Machine-learning estimates, not calculations

{"formula": "zincblende AlAs", "sg": "F-43m, #216", "case": "N_As-Mo_Al complex", "xc": "ML-predicted HSE06", "remark": "shallow levels aren't counted", "(0/+1) defect level below the bottom of the conduction band [eV]": 0.95}